# Learned estimates of DFT results for materials that may not exist (not calculations)

Calculations on an amorphous SiO2/HfO2 gate stack with 75% Ac–25% Ba oxide dipole layer with ML-r²SCAN (remark: a learned potential made the glass; this method failed a lab check; the HfO2 is largely crystalline) yield a threshold-voltage change (ΔVTH) of -0.826 V.

Calculations on an amorphous SiO2/HfO2 gate stack with 50% Li–50% La oxide dipole layer with ML-r²SCAN (remark: a learned potential made the glass; this method failed a lab check; the HfO2 is largely crystalline) yield a threshold-voltage change (ΔVTH) of -0.775 V.

Calculations on amorphous SiO2/HfO2 with an oxide layer of 75% Ra and 25% Nb with ML-r²SCAN (remark: a learned potential made the glass; this method failed a lab check; the HfO2 is largely crystalline) yield a threshold-voltage change (ΔVTH) of -0.990 V.

Calculations on an amorphous SiO2/HfO2 gate stack with 75% Tb–25% Zr oxide dipole layer with ML-r²SCAN (remark: a learned potential made the glass; this method failed a lab check; the HfO2 is largely crystalline) yield a threshold-voltage change (ΔVTH) of -0.332 V.

Calculations on amorphous SiO2/HfO2 with an oxide layer of 75% Ho and 25% U with ML-r²SCAN (remark: a learned potential made the glass; this method failed a lab check; the HfO2 is largely crystalline) yield a threshold-voltage change (ΔVTH) of -0.231 V.

With ML-r²SCAN, we obtain for amorphous SiO2/HfO2 with an oxide layer of 50% Ge and 50% Zr (remark: a learned potential made the glass; this method failed a lab check; the HfO2 is largely crystalline) a threshold-voltage change (ΔVTH) of -0.083 V.

Calculations on an amorphous SiO2/HfO2 gate stack with 75% B–25% W oxide dipole layer with ML-r²SCAN (remark: a learned potential made the glass; this method failed a lab check; the HfO2 is largely crystalline) yield a threshold-voltage change (ΔVTH) of -0.197 V.

With ML-r²SCAN, we obtain for an amorphous SiO2/HfO2 gate stack with 75% Sc–25% Ra oxide dipole layer (remark: a learned potential made the glass; this method failed a lab check; the HfO2 is largely crystalline) a threshold-voltage change (ΔVTH) of -0.479 V.

With ML-r²SCAN, we obtain for an amorphous SiO2/HfO2 gate stack with 75% Dy–25% Mo oxide dipole layer (remark: a learned potential made the glass; this method failed a lab check; the HfO2 is largely crystalline) a threshold-voltage change (ΔVTH) of -0.290 V.

Calculations on an amorphous SiO2/HfO2 gate stack with 75% Ga–25% Ra oxide dipole layer with ML-r²SCAN (remark: a learned potential made the glass; this method failed a lab check; the HfO2 is largely crystalline) yield a threshold-voltage change (ΔVTH) of -0.373 V.

With ML-r²SCAN, we obtain for amorphous SiO2/HfO2 with an oxide layer of 50% Nb and 50% Lu, at 10.9×10¹⁴ cations/cm² (remark: a learned potential made the glass; this method failed a lab check; the HfO2 is largely crystalline) a threshold-voltage change (ΔVTH) of -0.064 V.

With ML-r²SCAN, we obtain for an amorphous SiO2/HfO2 gate stack with 50% Rb–50% Sr oxide dipole layer (remark: a learned potential made the glass; this method failed a lab check; the HfO2 is largely crystalline) a threshold-voltage change (ΔVTH) of -1.766 V.

Calculations on an amorphous SiO2/HfO2 gate stack with 50% Ba–50% Yb oxide dipole layer with ML-r²SCAN (remark: a learned potential made the glass; this method failed a lab check; the HfO2 is largely crystalline) yield a threshold-voltage change (ΔVTH) of -0.917 V.

Calculations on a-SiO2/(Dy,Tl)Ox/a-HfO2 (interlayer with Dy:Tl = 50:50 and 10.9×10¹⁴ cations cm⁻²) with ML-r²SCAN (remark: a learned potential made the glass; this method failed a lab check; the HfO2 is largely crystalline) yield a threshold-voltage change (ΔVTH) of -0.796 V.

Calculations on an amorphous SiO2/HfO2 gate stack with 75% B–25% Ba oxide dipole layer with ML-r²SCAN (remark: a learned potential made the glass; this method failed a lab check; the HfO2 is largely crystalline) yield a threshold-voltage change (ΔVTH) of -0.684 V.

Calculations on an amorphous SiO2/HfO2 gate stack with 75% Sn–25% Pb oxide dipole layer with ML-r²SCAN (remark: a learned potential made the glass; this method failed a lab check; the HfO2 is largely crystalline) yield a threshold-voltage change (ΔVTH) of -0.276 V.

With ML-r²SCAN, we obtain for a-SiO2/a-HfO2 (Y oxide layer, 3.6×10¹⁴ cations cm⁻²) (remark: a learned potential made the glass; this method failed a lab check; the HfO2 is largely crystalline) a threshold-voltage change (ΔVTH) of -0.389 V.

Calculations on an amorphous SiO2/HfO2 gate stack with 75% Pa–25% Al oxide dipole layer with ML-r²SCAN (remark: a learned potential made the glass; this method failed a lab check; the HfO2 is largely crystalline) yield a threshold-voltage change (ΔVTH) of -0.107 V.

With ML-r²SCAN, we obtain for an amorphous SiO2/HfO2 gate stack with 75% Na–25% Sm oxide dipole layer (remark: a learned potential made the glass; this method failed a lab check; the HfO2 is largely crystalline) a threshold-voltage change (ΔVTH) of -1.364 V.

With ML-r²SCAN, we obtain for an amorphous SiO2/HfO2 gate stack with 75% Ga–25% Pa oxide dipole layer (remark: a learned potential made the glass; this method failed a lab check; the HfO2 is largely crystalline) a threshold-voltage change (ΔVTH) of 0.076 V.

Calculations on an amorphous SiO2/HfO2 gate stack with 75% Pb–25% Y oxide dipole layer with ML-r²SCAN (remark: a learned potential made the glass; this method failed a lab check; the HfO2 is largely crystalline) yield a threshold-voltage change (ΔVTH) of -0.797 V.

With ML-r²SCAN, we obtain for amorphous SiO2/HfO2 with an oxide layer of 75% Rb and 25% Ba (remark: a learned potential made the glass; this method failed a lab check; the HfO2 is largely crystalline) a threshold-voltage change (ΔVTH) of -2.050 V.

With ML-r²SCAN, we obtain for an amorphous SiO2/HfO2 gate stack with 75% Ce–25% Eu oxide dipole layer (remark: a learned potential made the glass; this method failed a lab check; the HfO2 is largely crystalline) a threshold-voltage change (ΔVTH) of -0.465 V.

With ML-r²SCAN, we obtain for an amorphous SiO2/HfO2 gate stack with 75% Ta–25% Mo oxide dipole layer (remark: a learned potential made the glass; this method failed a lab check; the HfO2 is largely crystalline) a threshold-voltage change (ΔVTH) of -0.286 V.